Task: estimate the ML-r2SCAN result for LiGeAsS (P-1, #2).
Answer: ion-clamped dielectric constant (r²SCAN) 7.09

Q: What does ML-r2SCAN give for a (0 1 0)-oriented surface of ScMoB4 (Pbam, #55)?
A: The workfunction is 4.58 eV.